Surrogate-model predictions

With surrogate hybrid DFT (HSE06), we obtain for the Se–Na complex (Se(O)–Na(i)) in monoclinic gallium oxide a pair binding energy (> 0 is attractive) for Se(O)× + Na(i)• → (Se(O)–Na(i))• of 0.08 eV. With surrogate hybrid DFT (HSE06), we obtain for the W–vacancy complex (W(Hf)–V(O)) in o-hafnium oxide (Pca21, orthorhombic) a pair binding energy (> 0 is attractive) for W(Hf)′′′ + V(O)× → (W(Hf)–V(O))′′′ of 1.66 eV. With ML-hybrid DFT (HSE06), we obtain for the Al–O complex (Al(Si)–O(i)) in β-silicon carbide (remark: shallow levels aren't counted) an acceptor ionization energy (0/-) of 1.29 eV. Calculations on O on C's site next to interstitial C in C (Fd-3m) with surrogate hybrid DFT (HSE06) yield a pair binding energy (> 0 is attractive) for neutral defects of 5.34 eV. With ML-predicted hybrid DFT (HSE06), we obtain for the Hf–Co complex (Hf(Ga)–Co(i)) in wurtzite gallium nitride (P63mc, hexagonal) a pair binding energy (> 0 is attractive) for Fermi energy at the conduction band edge of -0.15 eV. Calculations on the Ge–Cu complex (Ge(Al)–Cu(i)) in sapphire (alumina) with surrogate hybrid DFT (HSE06) yield a pair binding energy (> 0 is attractive) for Fermi energy at the valence band edge of -1.41 eV. With surrogate hybrid DFT (HSE06), we obtain for Ru interstitial migration in bulk 2H-molybdenum disulfide (net charge 0) a migration barrier of 1.33 eV. With ML-hybrid DFT (HSE06), we obtain for the Al–Li complex (Al(Si)–Li(i)) in β-silicon nitride (P63/m, hexagonal) a pair binding energy (> 0 is attractive) for neutral defects of 5.33 eV. Calculations on Zr interstitial migration in rhombohedral yttrium oxyfluoride (net charge +4) with ML-hybrid DFT (HSE06) yield a migration barrier of 2.42 eV. Calculations on the Ga–Mg complex (Ga(O)–Mg(Si)) in alpha-quartz silica (P3221, trigonal) with ML-estimated hybrid DFT (HSE06) yield a pair binding energy (> 0 is attractive) for Ga(O)× + Mg(Si)′′ → (Ga(O)–Mg(Si))′′ of 0.76 eV. Calculations on the Cl–Zn complex (Cl(O)–Zn(Be)) in bromellite (beryllium oxide) with ML-estimated hybrid DFT (HSE06) yield a pair binding energy (> 0 is attractive) for Cl(O)• + Zn(Be)• → (Cl(O)–Zn(Be))•• of -0.24 eV. With surrogate hybrid DFT (HSE06), we obtain for the Cl–Sb complex (Cl(Ge)–Sb(Ge)) in diamond-cubic germanium a pair binding energy (> 0 is attractive) for Cl(Ge)′ + Sb(Ge)• → (Cl(Ge)–Sb(Ge))× of 1.15 eV.